Surrogate-model predictions

Crystal	Theory	Remark	Result
tetragonal titanium trialuminide (001)/hexagonal niobium nitride (10$\bar{1}$1) interface	estimated r²SCAN+rVV10	-	interface separation energy 3.99 J/m²
cubic trivanadium silicide (111)/hexagonal ruthenium (0001) interface	estimated r²SCAN+rVV10	-	interface separation energy 5.06 J/m²
cubic iridium (111)/hexagonal copper(II) sulfide (0001) interface	estimated r²SCAN+rVV10	-	interface separation energy 2.24 J/m²
calcium (001) on a platinum silicide (011) substrate	estimated r²SCAN+rVV10	this method has passed no lab check, and failed one on pairs that react	work of interfacial separation per unit area 2.46 J/m²